Estimates, from a fitted model

The ML-estimated lattice constant a of cubic K₈TiAs₄ (Fd-3m) (room temperature) is 9.22 Å.
Thanks — so CaAlGaO4 (P6322) has an ML-estimated lattice constant a of 6.074 Å, right?